crystal; symmetry; method; shear modulus G [GPa]
Li4CuZn3(PO4)4; P-6; ML-r²SCAN+U; 36.6